## In4 S4 Si1 in I4̄, tetragonal
ML-HSEsol results
εs: 18.6

## Ag1 Al12 in R3̄, rhombohedral
ML-DFT (r2SCAN) results
predicted electronic band gap: 0.00 eV

## Rb2Bi(ClO4)5 in R3m
ML-DFT (r2SCAN) results
shear modulus G: 9.3 GPa

## Ca₂In/c-BN(001) interface
ML-r2SCAN with HSE06 band edges results
remark: this method failed a lab check
n-type barrier height: 3.36 eV

## Ga5Tl3O12 in P1
ML-hybrid DFT (HSE06) results
formation energy from the elements: -1.40 eV/atom

## I4/mmm Ba2ZnN2(101) on C2/m NiPS3(001)
ML-r2SCAN+rVV10 with HSE06 band edges results
valence band offset (Ba₂ZnN₂ relative to NiPS₃): 1.54 eV

## Ba4 Pb1 Sb2 Sn1 Sr4 in Cm, monoclinic
ML-r2SCAN+rVV10 results
K0: 27.0 GPa

## crystalline W₃YC₄ in contact with amorphous Al₂O₃
ML-DFT (r2SCAN) results
remark: a learned potential made the glass; this method failed a lab check
metal gate effective work function: 3.85 eV